# Estimates from a network trained on simulations for possibly hypothetical materials

## Zn(OK)2 (Cm)
ML-DFT-HSE06 results
index of refraction: 1.68